Learned estimates of DFT results for known or invented materials (not first-principles results)

formula; theory; remark; density [g/cm³]
amorphous Hf50Sn38Zn8Ga4 oxide; ML-r2SCAN+rVV10; a learned potential made the glass; 7.95
amorphous Hf51Al45Sr4 oxide; ML-r2SCAN+rVV10; a learned potential made the glass; 6.92
amorphous lithium hafnium oxide (Hf/(Li+Hf) = 0.34); ML-r2SCAN+rVV10; a learned potential made the glass; 5.85
amorphous zirconium niobium oxide (Zr0.81Nb0.19O2.095); ML-r2SCAN+rVV10; a learned potential made the glass; 5.39
amorphous Fe-Co-Al-B (18 at.% Co, 17 at.% Al and 14 at.% B, balance Fe); ML-r2SCAN meta-GGA; a learned potential made the glass; 6.73
amorphous hafnium zirconium silicon oxide (Hf0.45Zr0.3Si0.25O2); ML-r2SCAN+rVV10; a learned potential made the glass; 6.44
amorphous hafnium titanium lanthanum oxide (Ti/(Hf+Ti+La) = 0.19, La/(Hf+Ti+La) = 0.11); ML-r2SCAN+rVV10; a learned potential made the glass; 8.13
amorphous Ba38Ta35In14Zn13 oxide; ML-r2SCAN+rVV10; a learned potential made the glass; 6.54
amorphous Ta-Ni-Si (7 at.% Ni and 7 at.% Si, balance Ta); ML-r2SCAN meta-GGA; a learned potential made the glass; 15.32
amorphous Se-Te-Ge-Ga (29 at.% Te, 19 at.% Ge and 10 at.% Ga, balance Se); ML-r2SCAN+rVV10; a learned potential made the glass; 4.82
amorphous Si50Co33Al17 oxide; ML-r2SCAN+rVV10; a learned potential made the glass; 3.02
amorphous SiBLaON (28.3 at.% Si, 3.5 at.% B, 3.1 at.% La, 61.8 at.% O and 3.3 at.% N); ML-r2SCAN+rVV10; a learned potential made the glass; 2.66
amorphous Fe86B9Cr5; ML-r2SCAN meta-GGA; a learned potential made the glass; 7.47
amorphous titanium lanthanum oxide (La/(Ti+La) = 0.38); ML-r2SCAN+rVV10; a learned potential made the glass; 5.00
amorphous Fe-Y-Zr-B (23 at.% Y, 10 at.% Zr and 9 at.% B, balance Fe); ML-r2SCAN meta-GGA; a learned potential made the glass; 6.15
amorphous silicon yttrium zirconium oxide (Y/(Si+Y+Zr) = 0.42, Zr/(Si+Y+Zr) = 0.14); ML-r2SCAN+rVV10; a learned potential made the glass; 4.10
amorphous Se-Sb-Si (32 at.% Sb and 24 at.% Si, balance Se); ML-r2SCAN+rVV10; a learned potential made the glass; 4.33
amorphous P-Se-Te (29 at.% Se and 24 at.% Te, balance P); ML-r2SCAN+rVV10; a learned potential made the glass; 4.10
amorphous Ge35W43S22; ML-r2SCAN+rVV10; a learned potential made the glass; 10.59
amorphous Co-Sn-Mo (14 at.% Sn and 11 at.% Mo, balance Co); ML-r2SCAN meta-GGA; a learned potential made the glass; 9.10
amorphous Y96Zr4 oxide; ML-r2SCAN+rVV10; a learned potential made the glass; 5.10
amorphous Ga60Ge24Zn16 oxide; ML-r2SCAN+rVV10; a learned potential made the glass; 5.03
amorphous Ti54Hf33Y13 oxide; ML-r2SCAN+rVV10; a learned potential made the glass; 6.06
amorphous Si91Al9 oxynitride with 23% N; ML-r2SCAN+rVV10; a learned potential made the glass; 2.50
amorphous Ge10Se61Te29; ML-r2SCAN+rVV10; a learned potential made the glass; 4.75
amorphous bismuth strontium oxide (Bi0.83Sr0.17O1.415); ML-r2SCAN+rVV10; a learned potential made the glass; 7.63
amorphous lanthanum titanium scandium oxide (Ti/(La+Ti+Sc) = 0.34, Sc/(La+Ti+Sc) = 0.19); ML-r2SCAN+rVV10; a learned potential made the glass; 5.21
amorphous Al33P14Te30In23; ML-r2SCAN+rVV10; a learned potential made the glass; 4.79
amorphous SiLaBON (31 at.% Si, 5.4 at.% La, 5 at.% B, 21.1 at.% O and 37.6 at.% N); ML-r2SCAN+rVV10; a learned potential made the glass; 3.37
amorphous Fe67P31Sc2; ML-r2SCAN meta-GGA; a learned potential made the glass; 6.67
amorphous Ni91Ge9 oxide; ML-r2SCAN+rVV10; a learned potential made the glass; 5.59
amorphous titanium scandium oxide (Ti0.89Sc0.11O1.945); ML-r2SCAN+rVV10; a learned potential made the glass; 3.93